{"formula": "Bi6O18TeTi3", "sg": "P1", "case": "point defect V_Bi, at the defect's most favorable μ limit", "xc": "ML-r²SCAN with HSE06 band edges", "remark": "further charges may be stable", "formation energy at the VBM for charge state +2 [eV]": 2.77}